Estimates for ideal, clean interfaces

{"compound": "Fd-3m NdPt2(110) on Fm-3m Li2S(110)", "method": "ML-predicted r2SCAN+rVV10", "remark": "this method failed a lab check: work of separation", "work of separation [J/m^2]": 1.2}
{"compound": "hexagonal Zn(0001)/orthorhombic Ti2Se(110) interface", "method": "ML-predicted r2SCAN+rVV10", "work of separation [J/m^2]": 2.3}
{"compound": "tetragonal Y2Ge2O7(001)/cubic KCl(100) interface", "method": "ML-predicted r2SCAN+rVV10", "work of separation [J/m^2]": 0.4}
{"compound": "rhombohedral PtCoO2(01-12)/orthorhombic NiSi(001) interface", "method": "ML-predicted r2SCAN+rVV10", "work of separation [J/m^2]": 2.6}